Please note that all values here are machine-learned estimates of the indicated method's results, not actual calculations or measurements. Some random noise has been added.

The surrogate HSE complex binding energy (neutral pair from neutral constituents, positive means attraction) for N at an interstitial site neighboring S at an interstitial site in monoclinic InGaZnO₄ (P2/m, an ordered alloy) is about 3.27 eV.
With surrogate HSE, the Eb (neutral defects, positive if bound) for the (Fᵢ + Si_O) complex in fluorite cerium(IV) oxide is 0.0 eV.
Note that the surrogate HSE complex binding energy (isolated defects minus complex) for neutral pair from neutral constituents for S on P's site next to Sb on P's site in zinc-blende InP (F-43m) is 0.4 eV.
For the V<sub>P</sub>–Hf<sub>In</sub> complex in InP, surrogate HSE gives the binding energy of the complex (neutral pair from neutral constituents, isolated defects minus complex) as 0.19 eV.
For a P–Zr defect pair (P_Zr–Zrᵢ) in monoclinic ZrO₂ (No. 14), the surrogate HSE binding energy E_b (> 0 is attractive) for neutral pair from neutral constituents is 3.9 eV.
With the surrogate HSE functional, the binding energy (positive if they attract) (between neutral defects) for v_{Ga}–Cl_{As} in CuAu-type In0.5Ga0.5As (alloy in an ordered configuration) works out to 2.2 eV.
Based on surrogate HSE, the binding energy (cost of moving the two defects far apart, all species neutral) for the first-neighbour pair formed by sulfur occupying one Mo site and the Se_Mo substitutional defect in 1L MoTe2 is estimated at 0.8 eV.
The value we adopt for the surrogate HSE Eb for neutral pair from neutral constituents (> 0 is attractive) of a defect pair of an antimony-on-indium substitution and an interstitial sulfur atom in CuAu-type In0.5Ga0.5As (an ordered alloy) is 0.2 eV.
For a pair made of substitutional arsenic on the oxygen site and an interstitial fluorine atom in wurtzite zinc monoxide (P6_3mc), the binding energy (positive if they attract) (between neutral defects) expected from surrogate HSE is about 0.82 eV.
Checked the surrogate HSE binding energy (positive if they attract) (between neutral defects) for the Moᵢ–Si_O pair in C-type Sc₂O₃ and got 4.21 eV.
With the surrogate HSE functional, the association energy (> 0 is attractive) for neutral defects for interstitial Au next to interstitial Zn in monoclinic ZrO2 (P21/c) works out to 2.6 eV.
